Surrogate-model predictions

Compound, Space group, System, Method, Remark, Result
anatase TiO2, -, interstitial Mn paired with Mg replacing Ti, estimated HSE06, shallow levels aren't counted, (−/2−) thermodynamic transition level above the valence band edge 3.49 eV
4H-SiC, "P63mc, no. 186", interstitial N paired with Co replacing Si, ML-estimated HSE06, -, binding energy of the complex for (Co_Si–N_i)′′ from Co_Si′′ + N_i^× (> 0 is attractive) 0.95 eV